Estimates for ideal, clean interfaces

[ML-estimated r²SCAN+rVV10] P-3m1 Ta2C(0001) deposited on Fm-3m HfN(100): work of separation = 2.95 J/m²
[ML-estimated r²SCAN+rVV10] Pnna GeAsSe(001) deposited on Fd-3m Y2Ti2O7(100): work of separation = 0.32 J/m²